Estimates for ideal, clean interfaces

crystal	method	remark	result
AuZn(100)/LiZn(100)	ML-predicted r2SCAN+rVV10	-	ideal work of separation (W$_{sep}$) 2.8 J/m^2
NiGe(001)/InSb(100)	ML-predicted r2SCAN+rVV10	this method failed a lab check: work of separation	ideal work of separation (W$_{sep}$) 1.2 J/m^2
Zn(0001) bonded to IrO$_2$(101)	ML-predicted r2SCAN+rVV10	this method has passed no lab check, and failed one on pairs that react	separation work 2.2 J/m^2
Ag(111) bonded to LiCl(110)	ML-predicted r2SCAN+rVV10	this method failed a lab check: a work of adhesion's change between two substrates	separation work 0.4 J/m^2
Cu(111)/CsO(010)	ML-predicted r2SCAN+rVV10	this method failed a lab check: work of separation	ideal work of separation (W$_{sep}$) 0.6 J/m^2
Pm-3m PrMg(100) on Im-3m W(100)	ML-predicted r2SCAN+rVV10	-	ideal work of separation (W$_{sep}$) 3.2 J/m^2
Au(111)/Nb$_4$O$_5$(100)	ML-predicted r2SCAN+rVV10	-	ideal work of separation (W$_{sep}$) 3 J/m^2
InTe(110)/ZrH$_2$(101)	ML-predicted r2SCAN+rVV10	-	ideal work of separation (W$_{sep}$) 1.2 J/m^2
FeNi(101)/LuRh$_2$(111)	ML-predicted r2SCAN+rVV10	-	ideal work of separation (W$_{sep}$) 4.4 J/m^2
TiSi$_2$(010) [Cmcm]/Ca$_4$P$_2$O(001)	ML-predicted r2SCAN+rVV10	this method failed a lab check: work of separation	ideal work of separation (W$_{sep}$) 1.2 J/m^2
LuRh$_2$(100)/hexagonal BN(0001)	ML-predicted r2SCAN+rVV10	this method failed a lab check: work of separation	ideal work of separation (W$_{sep}$) 0.8 J/m^2
RuB$_2$(100)/HfRu(111)	ML-predicted r2SCAN+rVV10	-	ideal work of separation (W$_{sep}$) 5 J/m^2
InF$_3$(0001)/Be$_2$C(111)	ML-predicted r2SCAN+rVV10	-	ideal work of separation (W$_{sep}$) 2.1 J/m^2
TaO$_2$(110)/PrOCl(001)	ML-predicted r2SCAN+rVV10	this method failed a lab check: work of separation	ideal work of separation (W$_{sep}$) 0.5 J/m^2
Ru(0001) bonded to CeO$_2$(110)	ML-predicted r2SCAN+rVV10	this method failed a lab check: a work of adhesion's change between two substrates	separation work 1.9 J/m^2
Ccce AuSn4(010) on I-42d AgAlTe2(101)	ML-predicted r2SCAN+rVV10	this method failed a lab check: work of separation	ideal work of separation (W$_{sep}$) 0.5 J/m^2
Nb$_2$C(100)/AgInTe$_2$(110)	ML-predicted r2SCAN+rVV10	this method failed a lab check: work of separation	ideal work of separation (W$_{sep}$) 2.1 J/m^2
Nb(100)/Ba$_4$Sb$_2$O(101)	ML-predicted r2SCAN+rVV10	this method failed a lab check: work of separation	ideal work of separation (W$_{sep}$) 1.3 J/m^2
AlF$_3$(01-12)/GeSe(100)	ML-predicted r2SCAN+rVV10	-	ideal work of separation (W$_{sep}$) 0.2 J/m^2
RbLaO$_2$(0001)/GeS(100)	ML-predicted r2SCAN+rVV10	-	ideal work of separation (W$_{sep}$) 0.2 J/m^2
YB$_2$(10-11)/Zn$_2$PN$_3$(100)	ML-predicted r2SCAN+rVV10	this method failed a lab check: work of separation	ideal work of separation (W$_{sep}$) 1.7 J/m^2
Fd-3m LaPt2(110) on Pnma MoO3(100)	ML-predicted r2SCAN+rVV10	this method failed a lab check: work of separation	ideal work of separation (W$_{sep}$) 2.8 J/m^2
Pm-3m TiRe(100) on Im-3m Ta(100)	ML-predicted r2SCAN+rVV10	-	ideal work of separation (W$_{sep}$) 5.4 J/m^2
Ni$_2$Si(001)/CuGaO$_2$(01-12)	ML-predicted r2SCAN+rVV10	this method failed a lab check: work of separation	ideal work of separation (W$_{sep}$) 1.4 J/m^2
P63/m Nb3S4(10-10) on Fm-3m Ir2P(111)	ML-predicted r2SCAN+rVV10	-	ideal work of separation (W$_{sep}$) 2 J/m^2
Mg(0001) on NbC(110) (rock salt structure)	ML-predicted r2SCAN+rVV10	this method has passed no lab check, and failed one on pairs that react	separation work 2.8 J/m^2
Ti$_3$SiC$_2$(0001)/NbIr$_3$(111)	ML-predicted r2SCAN+rVV10	-	ideal work of separation (W$_{sep}$) 5.1 J/m^2
Pa(110)/NbGe$_2$(0001)	ML-predicted r2SCAN+rVV10	-	ideal work of separation (W$_{sep}$) 3.4 J/m^2
A15 W(111)/β-Co(100)	ML-predicted r2SCAN+rVV10	-	ideal work of separation (W$_{sep}$) 5 J/m^2
KMgH$_3$(100)/MgAs$_4$(100)	ML-predicted r2SCAN+rVV10	-	ideal work of separation (W$_{sep}$) 0.5 J/m^2
R-3m SmSI(0001) on P-3m1 Nd2O3(0001)	ML-predicted r2SCAN+rVV10	-	ideal work of separation (W$_{sep}$) 0.4 J/m^2
Co$_2$MnSi(110)/cubic GeTe(100)	ML-predicted r2SCAN+rVV10	this method failed a lab check: work of separation	ideal work of separation (W$_{sep}$) 1.8 J/m^2